Estimates for ideal, clean interfaces

Fm-3m PtIn2(111) on P63/mmc RhTe(10-11); ML-estimated r2SCAN+rVV10; work of separation: 1.68 J/m²
Pm-3m FeNi3(111) on Pm-3m Ni3Ge(111); ML-estimated r2SCAN+rVV10; work of separation: 4.58 J/m²